Surrogate-model predictions for known or invented materials

Calculations on P-3m1 La2O2Se(0001) on P41212 MgAs4(101) with ML-r²SCAN+rVV10 (remark: this method failed a lab check) yield a work of separation of 0.7 J/m².

With ML-r²SCAN+rVV10 with HSE06 band edges, we obtain for InSb(110) covered by Ba<sub>4</sub>As<sub>2</sub>O(101) a valence offset (film less substrate) of -0.2 eV.